We used a machine-learned model to estimate what the named method would give for every value below; these are not calculations or measurements. Some random noise has been added.

For the binding energy E_b (energy released on pairing) for neutral pair from neutral constituents for a complex of Y on the Cu site and N on the O site in dicopper oxide (Pn-3m, cubic), the ML-predicted HSE06 value is 1.2 eV.
For a complex of a bromine-for-silicon substitution and a boron-for-germanium substitution (BrSi–BGe) in zinc blende SiGe (F-43m, ordered mixed crystal), the ML-predicted HSE06 pair binding energy (neutral pair from neutral constituents, > 0 is attractive) is 1.1 eV.
Applied to Be on Si's site next to vanadium on Ge's site in zinc-blende SiGe (F-43m, an ordered alloy), ML-predicted HSE06 gives the binding energy (positive if they attract) (between neutral defects) as 1.13 eV.
ML-predicted r2SCAN+rVV10 relaxed work of separation for Bi(0001) in contact with MoSi₂(110) (molybdenum disilicide type) across an interface containing B at a dose of 3.2e14 cm^-2 (remark: this method has passed no lab check, and failed one on pairs that react): 1.08 J m⁻².
Q: What is the ML-predicted HSE06 binding energy (positive if they attract) (between neutral defects) for the cobalt-manganese pair (Coᵢ–Mn_La) in A-La₂O₃? A: 2.36 eV.
ML-predicted r2SCAN interface segregation energy (lowest-energy interface site minus semiconductor bulk site) for interstitial Cl located at the Si(001)/amorphous In₀.₈Nb₀.₂O₁.₇ boundary (remark: an idealized interface; a learned potential made the glass): -4.6 eV.
Property: segregation energy (best interface site versus semiconductor bulk, negative values favour pile-up); system: substitutional Sn on the Si site at the interface of Li on Si(001) (remark: an idealized interface); ML-predicted r2SCAN value: about -1.4 eV.
As for MoC(101̄0) (tungsten carbide type) coated with NiAl(110), with Cl at an areal density of 10.9 nm^-2 at the boundary (remark: this method has passed no lab check, and failed one on pairs that react), the work of adhesion (energy per area to part the interface into relaxed surfaces, leaving the impurity where the energy is lower) with ML-predicted r2SCAN+rVV10 comes out at 0.7 J m⁻².
